According to ML-PBEsol+U, K6Hf6Ge2O17 in P-1 has a total (electronic + ionic) dielectric constant of 16.7.